Values estimated by a neural network for real and hypothetical materials (not first-principles results):

AgFe on amorphous HfO2 with 2 O/nm² between them by ML-DFT-r2SCAN (remark: a learned potential made the glass) => unrelaxed work of adhesion 1.6 J/m²
a-Al<sub>2</sub>O<sub>3</sub>/largely disordered Ba<sub>3</sub>Cr interface by ML-DFT-r2SCAN (remark: a learned potential made the glass) => unrelaxed work of adhesion 2.9 J/m²
a-ZrO<sub>2</sub>/largely disordered W<sub>3</sub>Au interface by ML-DFT-r2SCAN (remark: a learned potential made the glass) => unrelaxed work of adhesion 2.9 J/m²
a-HfO<sub>2</sub>/crystalline ZrBaC<sub>2</sub> interface, with 7 O/nm² at the interface by ML-DFT-r2SCAN (remark: a learned potential made the glass) => unrelaxed work of adhesion 2.6 J/m²
a-Al<sub>2</sub>O<sub>3</sub>/Pt<sub>3</sub>Tc interface, with 7 O/nm² at the interface by ML-DFT-r2SCAN (remark: a learned potential made the glass) => unrelaxed work of adhesion 1.9 J/m²
a-SiO<sub>2</sub>/MnSi interface by ML-DFT-r2SCAN (remark: a learned potential made the glass) => unrelaxed work of adhesion 0.4 J/m²
crystalline IrMo on amorphous HfO2 by ML-DFT-r2SCAN (remark: a learned potential made the glass) => unrelaxed work of adhesion 2.8 J/m²
a-Al<sub>2</sub>O<sub>3</sub>/IrY interface, with 4.5 O/nm² at the interface by ML-DFT-r2SCAN (remark: a learned potential made the glass) => unrelaxed work of adhesion 3.1 J/m²
a-HfO<sub>2</sub>/crystalline Ti<sub>3</sub>Tl interface, with 4.5 O/nm² at the interface by ML-DFT-r2SCAN (remark: a learned potential made the glass) => unrelaxed work of adhesion 3.5 J/m²
a-HfO<sub>2</sub>/Al<sub>3</sub>Ir interface by ML-DFT-r2SCAN (remark: a learned potential made the glass) => unrelaxed work of adhesion 2.2 J/m²
largely disordered CrZr on amorphous HfO2 with 7 O/nm² between them by ML-DFT-r2SCAN (remark: a learned potential made the glass) => unrelaxed work of adhesion 3.4 J/m²
NbZr on amorphous ZrO2 with 4.5 O/nm² between them by ML-DFT-r2SCAN (remark: a learned potential made the glass) => unrelaxed work of adhesion 3.6 J/m²